ML estimates for known or invented materials.

At the ML-r²SCAN level, Zn2Ir4GeSi3 [P-4m2] shows an estimated energy band gap of 0.00 eV.